Every entry in this file is a machine-learned estimate of what the listed functional would return, not a calculated or measured result. Some random noise has been added.

Here the bulk-to-interface segregation energy for N at an interstitial site at the interface of Ge(001) with an overlayer of MoSi2 (remark: an idealized interface) is given by surrogate r2SCAN as -2.6 eV.
We report the surrogate r2SCAN segregation energy (final minus initial energy as the dopant leaves the semiconductor interior for the best interface site) for the B_i defect where amorphous Mg0.8Al0.2O1.1 meets Si(001) (remark: an idealized interface; a learned potential made the glass) as -1.31 eV.
Based on surrogate r2SCAN, the segregation energy (negative when the best interface site is more stable than a site inside the semiconductor) for the Se-on-Si substitution at an interface site in the IrGa/SiGe(110) stack (remark: an idealized interface) is estimated at -2.14 eV.
Entry for the amorphous Ti0.8B0.2O1.63N0.18/SiGe(001) heterointerface hosting a single Ag interstitial (remark: an idealized interface; a learned potential made the glass): surrogate r2SCAN segregation energy (energy change on moving the dopant from inside the semiconductor to its most stable interface site) = -1.73 eV.
